Properties predicted by machine learning for real and hypothetical materials (not first-principles results)

Calculations on PbCoLu (space group P-62m) with ML-r²SCAN yield a root-mean-square Fermi velocity of 2.54 ×10⁵ m/s.

Calculations on SnTi<sub>4</sub>C<sub>2</sub>Se (space group P-6m2) with ML-r²SCAN yield a root-mean-square Fermi velocity of 4.20 ×10⁵ m/s.

Calculations on Au<sub>5</sub>Ir<sub>5</sub>Co<sub>2</sub>Zn<sub>2</sub> (space group Pbam) with ML-r²SCAN yield a root-mean-square Fermi velocity of 4.13 ×10⁵ m/s.

Calculations on Ca4In3Ge (space group Pmm2) with ML-r²SCAN yield a root-mean-square Fermi velocity of 5.02 ×10⁵ m/s.

Calculations on AuPd<sub>2</sub>Ba<sub>2</sub> (space group C2/c) with ML-r²SCAN yield a root-mean-square Fermi velocity of 4.42 ×10⁵ m/s.

Calculations on Pt<sub>2</sub>PrB<sub>2</sub>C (space group I4/mmm) with ML-r²SCAN yield a root-mean-square Fermi velocity of 6.47 ×10⁵ m/s.

With ML-r²SCAN, we obtain for Bi<sub>3</sub>Ta<sub>2</sub>Th<sub>2</sub>HfSb<sub>2</sub> (space group Cmcm) a root-mean-square Fermi velocity of 3.65 ×10⁵ m/s.

With ML-r²SCAN, we obtain for Sn<sub>3</sub>InHf<sub>5</sub> (space group P6<sub>3</sub>/mcm) a root-mean-square Fermi velocity of 3.44 ×10⁵ m/s.

With ML-r²SCAN, we obtain for Ni<sub>4</sub>Mg<sub>5</sub>Sc<sub>9</sub> (space group P4/mmm) a root-mean-square Fermi velocity of 2.82 ×10⁵ m/s.

Calculations on Cu<sub>3</sub>Zr<sub>4</sub>C<sub>8</sub> (space group C2) with ML-r²SCAN yield a root-mean-square Fermi velocity of 3.71 ×10⁵ m/s.

Calculations on BiPd<sub>6</sub>Lu (space group P4/mmm) with ML-r²SCAN yield a root-mean-square Fermi velocity of 5.12 ×10⁵ m/s.

With ML-r²SCAN, we obtain for RhHfGe (space group Pnma) a root-mean-square Fermi velocity of 2.93 ×10⁵ m/s.

Calculations on IrNi<sub>5</sub>La<sub>5</sub>Ca<sub>3</sub> (space group Fm-3m) with ML-r²SCAN yield a root-mean-square Fermi velocity of 3.18 ×10⁵ m/s.

Calculations on Pd4Ag2Hg4Cd3S4 (space group P-4m2) with ML-r2SCAN+rVV10 yield a root-mean-square Fermi velocity of 5.79 ×10⁵ m/s.

With ML-r²SCAN, we obtain for Ti<sub>4</sub>Mg<sub>3</sub>La<sub>16</sub>Sr (space group P-3m1) a root-mean-square Fermi velocity of 1.90 ×10⁵ m/s.

Calculations on Co<sub>3</sub>Si<sub>4</sub> (space group I4/mmm) with ML-r²SCAN yield a root-mean-square Fermi velocity of 5.09 ×10⁵ m/s.